Estimates, from a fitted model

ML-estimated Youngs modulus [GPa]:
TiN0.637C0.273: 463
Co₀.₉Fe₀.₁: 207
Ba₂Eu₃YO₇: 126
Ti₀.₉₃In₀.₀₇: 124
PrNi₂Sn₂C (I4/mmm): 129
TiMg0.144C0.816: 329
Sr₆B₅N₉: 75
Ti₅.₃₇Rh₀.₆₃: 103